R-3m BaTiF6 (01-12) covered by Fm-3m PbSe (100) by ML-r2SCAN+rVV10 with HSE06 band edges => valence offset (film less substrate) 5.7 eV
Lu3Fe3Ir2Pd21Rh4 in R3, (02-21) surface by ML-r2SCAN meta-GGA => adsorption energy of CO by r2SCAN -2.5 eV